Estimates, from a fitted model

Columns: ML-estimated a-axis lattice constant [ångströms]; ML-estimated volume per atom [Å³]
NdMn2Ge2 [I4/mmm] is 4.085 18.3
PrTi2Si2 [I4/mmm] is 4.273 18.8
KYSe2 [R-3m] is 4.179 29
Gd3O2Sn [I4/mmm] is 4.544 20
MgZnCaTi3O9 [R-3] is 5.171 10.8
KLiZn2S3 [P4_2/mnm] is 7.47 21
SrYbSi4As7 [P6_3mc] is 8.54 23
HoBe5In2 [I4/mmm] is 6.36 14.2
SnTe0.02Se1.98 [P-3m1] is 3.816 26
CaSnTb2O6 [R-3] is 6.84 13.6
Sb3As [P-6m2] is 4.290 28
SrScSi4N7 [P63mc] is 5.679 11.0
La0.068Gd0.612Yb0.1Eu0.02Sc0.2VO4 [I4_1/amd] is 7.57 13.6
Ho2Tl7 [P-3m1] is 4.560 26
Tb0.53Zr0.47Ru4P12 [Im-3] is 8.31 15.1
Sr0.25Ba0.75C2 [I4/mmm] is 4.662 22
CsCeF4 [Fm-3m] is 6.66 19.5
CdZrP2 [R-3m] is 3.833 21
Eu3MoO6Cl3 [P6_3/m] is 8.53 15.6
Tb3Sc5O12 [Ia-3d] is 12.44 12.6
LaFeGeH [P4/nmm] is 4.164 16.7
AuHoSe2 [R-3m] is 4.509 26
Sc4Ti4Sn7 [I4/mmm] is 6.45 21
AgH3C3N3ClO3 [P63/mmc] is 8.29 12.1
Pt3P [P63/mmc] is 5.276 14.6
K2Ni18Si17 [P31m] is 7.92 12.9
Ba17Er16Mn8Pt4O57 [I4/m] is 10.41 14.7
B4CBr6O [R3m] is 10.69 26
LaFeZnSi2 [I4/mmm] is 4.315 17.6
AgMoCl6 [R3] is 7.32 24
ScSi2Ru2 [I4/mmm] is 4.186 15.1
LuHgPt [F-43m] is 7.30 20